Output of a DFT surrogate

At the ML-r2SCAN+rVV10 with HSE06 band edges level, the CuZn (110)/Sc$_{2}$Si$_{2}$O$_{7}$ (111) (thortveitite structure) interface shows an electron barrier of 2.20 eV.
At the ML-HSE level, the point defect H$_{S}$ in BaS$_{3}$ (P$\bar{4}$2$_{1}$m) (remark: further charges may be stable) shows a transition level above valence band (+1/0) of 0.64 eV.
According to ML-r²SCAN, the point defect V$_{Cd}^{0}$ in HgCdSSe (Pca2$_{1}$) (cadmium-rich environment) has a formation energy of 3.20 eV.
According to ML-r2SCAN+rVV10, the KTlSc$_{2}$S$_{4}$(101) surface (P2$_{1}$/c) (from the bulk band edges) has an ionization energy of 4.58 eV.
At the ML-r²SCAN level, ZnSiHg3Te4S2 (I-42m) shows a static dielectric constant of 18.9.
At the ML-r²SCAN level, the VCrIrPt(112) surface (Pmmm) shows a work function of 4.84 eV.
According to ML-r2SCAN+rVV10, melt-quenched amorphous Te$_{85}$Sn$_{11}$S$_{4}$ (remark: a learned potential made the glass) has a Young's modulus of 21.0 GPa.
According to ML-r²SCAN, MnAl$_{7}$Nb$_{8}$O$_{31}$F (Pm) has a bulk modulus of 175 GPa.
According to ML-r2SCAN+rVV10, a Sn (100) contact to 1L MoSSe (S side down) has a unrelaxed work of separation of 0.44 J/m².
At the ML-r²SCAN level, Cu as a dilute alloying solute in fcc Zn shows a heat of solution from its element of 0.06 eV.
At the ML-r2SCAN+rVV10 level, a dilute Ca solute in C (P63/mmc) shows a heat of solution from its element of 6.82 eV.
According to ML-r2SCAN+rVV10, Sr$_{3}$CaZnO$_{5}$ (C2/m) has a mean lattice thermal conductivity with one isotope of each element at 300 K by the Boltzmann equation in r2SCAN of 2.69 W/(m K).
According to ML-HSE, the point defect P$_{Cd}$ in CdSnP$_{2}$ (I$\bar{4}$2d) (remark: further charges may be stable) has a transition level above valence band (0/-1) of 1.21 eV.
According to ML-r2SCAN with hybrid band edges, the GaN/a-Nb$_{0.9}$Zr$_{0.1}$O$_{2.45}$ interface (remark: a learned potential made the glass; this method failed a lab check) has an electron barrier of 0.80 eV.
At the ML model of a dielectric-dependent hybrid + SOC level, β-Al0.25In0.5Ga1.25O3/β-Al0.25Ga1.75O3 on β-Al0.5Ga1.5O3(010) (remark: this method failed a lab check) shows a hole barrier from the first layer into the second of 0.16 eV.
At the ML-HSE06 + SOC level, In0.0625Ga0.9375As0.375Sb0.625/Al0.5625Ga0.4375As0.4375Sb0.5625 on In0.125Ga0.875As(001) (remark: this method failed a lab check) shows an electron barrier from the first layer into the second of 0.14 eV.
According to ML-HSE06 + SOC, GaAs0.3125Sb0.6875/In0.625Al0.375As on InP(001) (remark: this method failed a lab check) has a hole barrier from the first layer into the second of 0.75 eV.
According to ML-r²SCAN, a-W$_{73}$Mo$_{14}$B$_{13}$ (remark: a learned potential made the glass; the modulus is about 15% above a fully relaxed glass's) has a Young's modulus of 238 GPa.
According to ML-HSE, the point defect In$_{Si}$ in Cu$_{2}$HgSiSe$_{2}$Te$_{2}$ (Fmm2) (remark: further charges may be stable) has a transition level above valence band (+1/0) of 0.03 eV.
According to ML-r2SCAN with HSE06's shift, melt-quenched amorphous B$_{2}$O$_{3}$-Y$_{2}$O$_{3}$-SiO$_{2}$ (26.5 mol% B$_{2}$O$_{3}$ and 25 mol% Y$_{2}$O$_{3}$, balance SiO$_{2}$) (remark: a learned potential made the glass; this method failed a lab check) has a predicted Tauc gap of 6.57 eV.
According to ML-RPBE, the Nb$_{6}$AlTe(321) surface (Pm$\bar{3}$) has an adsorption energy of O by RPBE of -2.32 eV.
According to ML-r²SCAN, the Co$_{3}$Ge$_{4}$Si$_{3}$(211) surface (Im$\bar{3}$m) has a surface energy of 0.99 J/m².
At the ML-r²SCAN level, the YGaTiO$_{5}$(010) surface (Pbam) shows an ionization energy of 7.19 eV.
At the ML-r²SCAN level, melt-quenched amorphous Si$_{0.86}$Te$_{0.14}$O$_{2}$ (remark: a learned potential made the glass) shows a static dielectric constant of 4.80.